1. Bi3SbS6 (space group R3), (0001) surface, from the bulk band edges: ML-r2SCAN+rVV10 VBM depth below vacuum 5.57 eV
2. Ti4Ga3 (space group P3m1): ML-r2SCAN plasma frequency 2.05 eV
3. (011̄2) rhombohedral Ta6 Y7 surface (space group R3̄m, rhombohedral): ML-r2SCAN surface energy 1.31 J/m2
4. cubic RbF(100) on top of orthorhombic OsP₂(101): ML-r2SCAN+rVV10 (remark: this method failed a lab check) work per unit area to separate the interface into two free surfaces 0.38 J/m2
5. tetragonal K1 Na1 Se1 (space group P4/nmm, tetragonal), substitutional N impurity at the Se site (NSe): ML-r2SCAN+rVV10 with HSE06 band edges (remark: further charges may be stable) charge-state transition level (+1/0) referenced to the VBM 1.03 eV
6. triclinic Ba2 Cu3 N1 O14 P1 Se2 (space group P1, triclinic): ML-r2SCAN+rVV10 effective mass of holes 10.9 m0
7. Zn₀.₅Cd₀.₅Se–In₀.₅Al₀.₅As₀.₅P₀.₅ heterointerface grown on Hg₀.₂₅Mg₀.₇₅Se(001): ML-HSE06 + spin-orbit coupling (remark: this method failed a lab check) valence band offset E_v(Zn₀.₅Cd₀.₅Se) − E_v(In₀.₅Al₀.₅As₀.₅P₀.₅) -0.49 eV
8. (010) α-copper nitrate surface: ML-r2SCAN+U VBM depth below vacuum 7.96 eV
9. orthorhombic Nb1 Pd1 Pt1 (space group Cmcm, orthorhombic): ML-r2SCAN (remark: without LO-TO splitting) top zone-centre optical mode 204 cm^-1
10. trigonal Ga1 Nb1 P4 Pt3 Y2 (space group P3m1, trigonal): ML-r2SCAN formation enthalpy -1.09 eV/atom
11. orthorhombic ordered YIn₀.₇₅Ga₀.₂₅ (space group Pmm2, orthorhombic): ML-r2SCAN formation enthalpy -0.65 eV/atom
12. tetragonal Ag1 Al1 Au2 Te4 (space group I4̄2m, tetragonal): ML-r2SCAN+rVV10 estimated band gap 0.00 eV
13. Ag(001) on Ni2B(101) (CuAl2 structure): ML-r2SCAN+rVV10 (remark: this method failed a lab check) reversible work per unit area to separate the interface into two free surfaces 2.73 J/m2
14. monoclinic sodium scandium diphosphate (space group P2₁/c, monoclinic): ML-r2SCAN conduction-band effective mass 14.1 m0
15. amorphous Hf41Ta31Y21La7 oxide: ML-r2SCAN with HSE06's shift (remark: a learned potential made the glass; this method failed a lab check) estimated Tauc optical gap 5.03 eV
16. ZnCuGeRh (space group F-43m): ML-r2SCAN bulk modulus B_0 156 GPa